Neural-network predictions:

triclinic RbH₃As₄O₁₂ [P1, triclinic] / ML-r²SCAN+SOC / spin splitting of the conduction band 0.0 meV
Ge12H9TlO6 [Pmc21] / ML-r²SCAN+SOC / spin splitting of the conduction band 3.8 meV
Rb2AgVO4 [I-42m] / ML-r²SCAN+SOC / spin splitting of the conduction band 0.0 meV
monoclinic K₂GeSe₃ [C2/m, monoclinic] / ML-r²SCAN+SOC / spin splitting of the conduction band 0.0 meV
triclinic AlHfO₂(BO₃) [P1̄, triclinic] / ML-r²SCAN+SOC / spin splitting of the conduction band 0.0 meV
C16H18Br2N4 [P-1] / ML-r²SCAN+SOC / spin splitting of the conduction band 0.0 meV
Cs4K3MoCO9 [I-4] / ML-r²SCAN+SOC / spin splitting of the conduction band 0.2 meV
monoclinic ZnTi₂Sn₂O₇ [C2/c, monoclinic] / ML-r²SCAN+SOC / spin splitting of the conduction band 0.0 meV
triclinic C₄H₁₀Cu₃FSbO₁₃P₃ [P1̄, triclinic] / ML-r²SCAN+SOC / spin splitting of the conduction band 0.0 meV
rhombohedral RbTl₂ScCl₆ [R3̄, rhombohedral] / ML-r²SCAN+SOC / spin splitting of the conduction band 0.0 meV
orthorhombic Zn₂O(CN₂) [Pmn2₁, orthorhombic] / ML-r²SCAN+SOC / spin splitting of the conduction band 0.0 meV
Mg3Al2Se3S3 [P3] / ML-r²SCAN+SOC / spin splitting of the conduction band 0.0 meV